Formula; Space group; System; Theory; Remark; Result
tetragonal GaZn2AgS4; I-42m; Ga_Zn defect; ML-HSE06; further charges may be stable; transition level below conduction band (+1/0) 0.02 eV
tetragonal Pd5AuY; P4/mmm; -; ML-r2SCAN; -; lowest plasma frequency 4.16 eV
Si0.15625Ge0.71875Sn0.125/Si0.125Ge0.875 on GaAs0.25P0.75(001); -; -; ML-HSE06 + spin-orbit coupling; -; predicted first layer's gap 0.440 eV
TiNi3/diamond(110) interface; -; -; ML-r²SCAN with HSE06 band edges; this method failed a lab check; hole barrier 0.94 eV
rhombohedral NpMnBa3S6; R-3c; -; ML-r²SCAN+rVV10; -; distance to the next valence band of its spin 0.000 eV
Pb(001) bonded to ruthenium diboride-structured RuB2(210); -; -; ML-r²SCAN+rVV10; -; spacing 1.53 Å
orthorhombic Pd8Re4CuAl11Ti2; Pmm2; -; ML-r2SCAN; -; reflectance (650 nm) 54.1 %
Nb2Mn2GaSb; I-42d; -; ML-r2SCAN; -; predicted band gap with spin-orbit coupling 0.03 eV
tetragonal Tc3BeSrNF13; P4/nmm; -; ML-r2SCAN; -; electron mass (along c) 11.9 m_e
interface of InxAl1−xAs (x = 0.625) with In0.5625Al0.4375As0.9375P0.0625 on InP(001); -; -; ML-HSE06 + spin-orbit coupling; -; predicted second layer's gap 1.34 eV
orthorhombic Pd6GeIn5; Immm; -; ML-r2SCAN; -; rms Fermi velocity 8.6 ×10⁵ m/s
K2Hf6O13; C2/m; -; ML-r2SCAN; -; total infrared intensity 20049 km/mol